# ML estimates for materials that may not exist (not first-principles results)

ML-DFT-r2SCAN run on monoclinic MgCu(SO₄)₂ (C2/m) finished: electron effective mass = 16 m0
ML-DFT-r2SCAN run on Y16Hf15ZrO56 (R-3m) finished: electron effective mass = 1.0 m0
ML-r2SCAN+U run on triclinic PdNi₂AsO₆ (P1̄) finished: electron effective mass = 4 m0
ML-r2SCAN+rVV10 run on CsGdSe4 (P4/nbm) finished: electron effective mass = 0.6 m0
ML-r2SCAN+rVV10 run on monoclinic P₁₀H₁₅Br₃O₅ (P2₁) finished: electron effective mass = 4 m0
ML-r2SCAN+U run on monoclinic V₇Fe₃Hg₉RhO₂₈ (C2) finished: electron effective mass = 3 m0
ML-r2SCAN+rVV10 run on monoclinic C₄H₈Cl₄N₃O₂As₃ (Cc) finished: electron effective mass = 5 m0
ML-DFT-r2SCAN run on Ho₃Ga₅O₁₂ garnet finished: electron effective mass = 0.3 m0
ML-HSE06 with spin-orbit coupling where it matters, over all directions run on monoclinic CH₄N₆ (P2₁/c) finished: electron effective mass = 7 m0
ML-r2SCAN+U+rVV10 run on MgNiBr4 (R-3m) finished: electron effective mass = 5 m0
ML-r2SCAN+rVV10 run on LaMg3As3 (Pnnm) finished: electron effective mass = 0.5 m0
ML-DFT-r2SCAN run on trigonal RbYNb₆Cl₁₈ (P3̄1c) finished: electron effective mass = 17 m0
ML-r2SCAN+rVV10 run on monoclinic N₁₄H₁₂B₂S₄ (P2₁/c) finished: electron effective mass = 3 m0
ML-DFT-r2SCAN run on SrLa2ZnS5 (I4/mcm) finished: electron effective mass = 0.6 m0
ML-DFT-r2SCAN run on Hf3SnO8 (P-4m2) finished: electron effective mass = 0.6 m0
ML-r2SCAN+rVV10 run on orthorhombic Np₂Te₃ (Pnma) finished: electron effective mass = 0.5 m0